Machine-learning estimates for known or invented materials (not calculations):

- monoclinic SrCdZn2O4 [P2_1/m], (101)-oriented surface: ML-DFT (r2SCAN) r2SCAN E_ad(OH) 1.29 eV
- tetragonal Ce10O19 [P4_2/n]: ML-r2SCAN+rVV10 predicted VBM–CBM gap 0.00 eV
- amorphous Al41Mg33As26 oxide: ML-DFT (r2SCAN) (remark: a learned potential made the glass) formation energy per atom -2.75 eV/atom
- tetragonal ZrCuSn [I4/mmm], (112)-oriented surface: ML-DFT (r2SCAN) work function φ 4.38 eV
- monolayer WSi2N4/Zr(0001): ML-r2SCAN+rVV10 with HSE06 band edges (remark: this method failed a lab check) Schottky barrier height for electrons 0.41 eV
- monoclinic GeSiO4 [C2], Ge-site vacancy: ML-r2SCAN with HSE06 band edges (remark: further charges may be stable) (0/+) charge transition level above the VBM 2.06 eV
- orthorhombic Li3GaP2 [Ibam]: ML-DFT (r2SCAN) hole eff. mass 0.59 m_0
- a-Te47In35As18: ML-r2SCAN+rVV10 (remark: a learned potential made the glass) Young modulus 28.7 GPa
- tetragonal Sc2Zn2In [P4/mbm], (310)-oriented surface: ML-DFT (r2SCAN) surface energy per unit area 1.37 J m-2
- triclinic KRb4HgAt3I3 [P-1]: ML-DFT (r2SCAN) (remark: without LO-TO splitting) ω_max(Γ) 146 cm⁻¹
- a-TeO2-Y2O3 (molar ratio 89.5:10.5): ML-DFT (r2SCAN) (remark: a learned potential made the glass) formation energy per atom -1.79 eV/atom
- tetragonal BaNdAlO4 [I4mm]: ML-r2SCAN+U (remark: 4f levels left out) predicted VBM–CBM gap 3.41 eV